Estimates, from a fitted model

# ML-estimated Vickers hardness H_V [GPa]; ML-estimated atomic volume Ω [Å³]; ML-estimated formation enthalpy [eV/atom]; ML-estimated bulk modulus [GPa]
Bi2ZnO4: 3.28 15.5 -1.4 57
Pt2ZnSe3: 2.52 20 -0.50 82
Zr2SeB: 9.2 17.3 -1.2 140
Cr2AlRh2: 5.1 13.6 -0.38 186
SbGa2Ni2: 4.88 15.9 -0.36 108
Mg0.74Pt1.26 (P4/mmm): 3.76 15.4 -0.68 166
ScK2PTe4: 1.42 33 -0.9 21.7
CuEu: 1.01 27 -0.17 30.7
CuGaSrS3: 2.98 21 -1.3 57
Fe2SLa: 4.84 18.0 -0.9 93
Ca2In4Pd3: 3.42 22 -0.65 75
Cr3.22Rh4.78: 3.77 13.5 -0.12 221
Au0.05Si0.95: 8.1 18.7 -0.01 95
Hf5In2C3: 6.1 16.4 -0.9 160
GaBi0.95Ge0.05: 1.88 31 -0.04 50.1
HfC2: 17.9 11.0 -0.48 216
N2Te0.9Se0.1: 2.04 19.3 0.60 21.0
Pd2Nb17ZrPr: 5.1 18.5 -0.08 165
Zr0.22Ta0.78B2: 26.0 9.1 -0.76 298
Ti1.84Co0.16HO4: 7.7 10.5 -2.7 137
CeEuAuS3: 2.13 23 -1.9 61
scandium hexaboride: 26.1 9.2 -0.41 174
In4Si3Ge4C4: 6.4 16.9 0.17 99
Al3C2: 10.8 11.4 -0.29 172
Zn42AlEr3: 4.40 15.6 -0.21 88
AgGdEuS3: 1.83 23 -1.8 57
BaSb2Te4: 0.76 35 -0.62 27.1
F2Pd3CuTl4 (P-4m2): 2.16 18.6 -0.73 68
Ta4ZrN5: 23.4 10.8 -1.4 324
NbTbSr2O6: 7.4 14.2 -3.4 139
Fe2LaO4: 6.1 12.9 -2.4 128
Zr0.95Y0.05O1.926: 11.5 11.5 -3.8 185